Task: estimate the ML-r2SCAN+rVV10 with HSE06 band edges result for hydrogen in an interstitial position (H_{i}) in InAs in P63mc, no. 186 (in the growth regime where the defect forms most readily) (remark: further charges may be stable).
Answer: formation energy E_f of the defect with charge 0 for a Fermi level at the top of the valence band 1.81 eV